crystal & functional & remark & result \\
\hline
NaTa₀.₅Nb₀.₅O₃/KTaO₃ heterojunction (substrate: Sr₀.₅Pb₀.₅TiO₃(001)) & an ML model of a dielectric-dependent hybrid + SOC & this method failed a lab check & ΔE_c (KTaO₃ relative to NaTa₀.₅Nb₀.₅O₃) -0.04 eV \\
SrZr0.5Sn0.5O3/K0.5Ag0.5Ta0.25Sb0.75O3 on LaInO3(001) & an ML model of a dielectric-dependent hybrid + SOC & this method failed a lab check & ΔE_c (K₀.₅Ag₀.₅Ta₀.₂₅Sb₀.₇₅O₃ relative to SrZr₀.₅Sn₀.₅O₃) -3.66 eV \\
β-Al₁.₅In₀.₅O₃/β-Al₀.₅Ga₁.₅O₃ heterojunction (substrate: β-Al₁.₅In₀.₂₅Ga₀.₂₅O₃(001)) & an ML model of a dielectric-dependent hybrid + SOC & this method failed a lab check & ΔE_c (β-Al₀.₅Ga₁.₅O₃ relative to β-Al₁.₅In₀.₅O₃) -0.36 eV \\
KTa₀.₅Nb₀.₅O₃/LaAl₀.₅Sc₀.₅O₃ heterojunction (substrate: NdScO₃(001)) & an ML model of a dielectric-dependent hybrid + SOC & this method failed a lab check & ΔE_c (LaAl₀.₅Sc₀.₅O₃ relative to KTa₀.₅Nb₀.₅O₃) 2.96 eV \\
AgTaO₃/AgSbO₃ heterojunction (substrate: KTaO₃(001)) & an ML model of a dielectric-dependent hybrid + SOC & this method failed a lab check & ΔE_c (AgSbO₃ relative to AgTaO₃) -2.21 eV \\
BiGaO₃/PbZrO₃ heterojunction (substrate: LaScO₃(001)) & an ML model of a dielectric-dependent hybrid + SOC & this method failed a lab check & ΔE_c (PbZrO₃ relative to BiGaO₃) 0.50 eV \\
KTaO₃/LaAl₀.₂₅Sc₀.₇₅O₃ heterojunction (substrate: SrTiO₃(001)) & an ML model of a dielectric-dependent hybrid + SOC & this method failed a lab check & ΔE_c (LaAl₀.₂₅Sc₀.₇₅O₃ relative to KTaO₃) 2.76 eV \\
LaAl₀.₂₅Ga₀.₇₅O₃/NaSbO₃ heterojunction (substrate: BiAlO₃(001)) & an ML model of a dielectric-dependent hybrid + SOC & this method failed a lab check & ΔE_c (NaSbO₃ relative to LaAl₀.₂₅Ga₀.₇₅O₃) -2.76 eV \\